A fitted model's guesses for possibly hypothetical materials.

Q: What does ML-r2SCAN on a learned potential's paths give for selenium vacancy diffusion in triclinic NaCuAsPSe4 (P1) (path: the easiest)?
A: The migration barrier is 0.70 eV.

Task: estimate the ML-r2SCAN on a learned potential's paths result for Ca(i) diffusion in monoclinic Ca2Pt2Ti (C2/c) (path: the easiest).
Answer: migration barrier 0.22 eV

Task: estimate the ML-r2SCAN on a learned potential's paths result for Zn(i) diffusion in wolframite-type zinc tungstate (ion charge: 2, path: the easiest).
Answer: migration barrier 1.05 eV

Task: estimate the ML-r2SCAN on a learned potential's paths result for nitrogen vacancy diffusion in monoclinic Ba2HfReN5 (C2/m) (ion charge: -3, path: the easiest).
Answer: migration barrier 1.34 eV

Q: What does ML-r2SCAN+rVV10 on a learned potential's paths give for Cu migration by the interstitial mechanism in Cu2MgGeTe4 (I-4) (path: the easiest)?
A: The migration barrier is 0.19 eV.

Q: What does ML-r2SCAN on a learned potential's paths give for Fe(i) diffusion in tetragonal Ga3Fe5Ni3Sn5 (I4/mmm) (path: the easiest)?
A: The migration barrier is 0.80 eV.

Q: What does ML-r2SCAN on a learned potential's paths give for O migration by the vacancy mechanism in MgAs2O6 (Pbcn) (charge: -2, path: the easiest)?
A: The migration barrier is 1.22 eV.

Task: estimate the ML-r2SCAN+rVV10 on a learned potential's paths result for Mn migration by the vacancy mechanism in SrMnAs3Se4 (R-3m) (charge: 2, path: the easiest).
Answer: migration barrier 1.04 eV

Q: What does ML-r2SCAN on a learned potential's paths give for ruthenium vacancy diffusion in monoclinic ZrRuZn11 (C2/m) (path: the easiest)?
A: The migration barrier is 2.52 eV.

Q: What does ML-r2SCAN+rVV10 on a learned potential's paths give for S migration by the interstitial mechanism in ZnS (F-43m) (path: the easiest)?
A: The migration barrier is 0.37 eV.

Q: What does ML-r2SCAN on a learned potential's paths give for Mg migration by the vacancy mechanism in Na2La2Mg15 (R-3m) (path: the easiest)?
A: The migration barrier is 0.41 eV.

Q: What does ML-HSE06 on a learned potential's paths give for oxygen vacancy diffusion in monoclinic Sn5O8 (P21/c) (ion charge: -2, path: the easiest)?
A: The migration barrier is 0.86 eV.